Formula	Symmetry	Theory	Shear modulus μ [GPa]
usovite-type Ba2CaCuCr2F14	-	ML-r2SCAN+U+rVV10	31.0
YRh2B2C	P4mm, No. 99	ML-r²SCAN	69
VZnGa2	I-4m2	ML-r²SCAN	81
Sc4NiCd3	P4/mmm	ML-r²SCAN	35.8
Y3Ni2Sc3	Cmcm	ML-r²SCAN	20.0
Mn2HgZn3Ga2Te8	C2, No. 5	ML-r²SCAN	18.8
Ti6CoO8	R3m, No. 160	ML-r2SCAN+U	83
Hf3Nb3Au6C4	P6_3/mmc, No. 194	ML-r²SCAN	73
ZnBeZr2N4	P21	ML-r²SCAN	72
BaAgHGeSe4	C2, No. 5	ML-r2SCAN+rVV10	13.7
IrNi2Au	P4/mmm, No. 123	ML-r²SCAN	83
Mn3NiAs4	Pm, No. 6	ML-r²SCAN	50
PrTlTe2	P63/mmc	ML-r2SCAN+rVV10	18.4
Zr2IrPt25W2Au8	Pbam, No. 55	ML-r²SCAN	66
Re2NbTi	Fm-3m, No. 225	ML-r²SCAN	115
Cu10Te2Se10S	I-42m, No. 121	ML-r²SCAN	18.1